Estimates from a network trained on simulations for known or invented materials (not calculations)

ML-r²SCAN+rVV10 with HSE06 band edges run on P-4m2 AlInAs2(100) [zincblende (110)] on Pm-3m BaSnO3(110) finished: VBO (AlInAs2 − BaSnO3) = 3.01 eV
ML-RPBE run on Mg3B3C3Bi (R3, #146), (10-11) surface finished: H2O adsorption energy (RPBE) = -0.82 eV
ML-r²SCAN+U run on VRh2KO6 (Cmc2_1, #36), at 300 kelvin finished: monoisotopic lattice thermal conductivity = 5.5 W/mK
ML-r²SCAN with HSE06 band edges run on Ni3Si in contact with CdTe(001) (remark: this method failed a lab check) finished: n-type SBH = 0.46 eV